Estimates, from a fitted model

Columns: ML-estimated bulk modulus [GPa]; ML-estimated θ_D [K]
CuAsS$_{2}$ (Pnma, no. 62) 52 305
Gd0.7In0.3F3 85 328
Cs7BaTbF12 26.9 181
Ca0.98Sr0.02CO3 70 493
AlGeTe$_{3}$ 34.0 185
RbC$_{2}$Br$_{5}$ 8.9 121
LiO$_{1.9}$N$_{0.1}$ 43.5 515
Pr$_{2}$Ge$_{4}$CN$_{6}$ 112 425
NbPdP 195 343
Nb2NiRhSn2 155 323
Pt0.8Ni0.2 263 272
KYbO2 90 372
Cs$_{2}$Ca(HfO$_{3}$)$_{2}$ 88 323
Ti$_{0.95}$Sr$_{0.05}$C$_{0.91}$ 229 875
Zr$_{3}$MnV$_{6}$O$_{22}$ 74 407
Y5N4 137 468
Na$_{2}$CuH$_{8}$S$_{2}$O$_{12}$ 32.8 397
Tb$_{2}$CuO$_{4}$ 147 388
EuPd3Si0.0032B0.3168 129 224
Nb0.4Mo0.6B2 289 779
MnRuGe 142 372
Sm$_{2}$Sr$_{0.94}$Ba$_{0.06}$Fe$_{2}$O$_{7}$ 159 449
Mg$_{0.63}$Ba$_{0.37}$O 107 477
AsCo$_{3}$ 154 354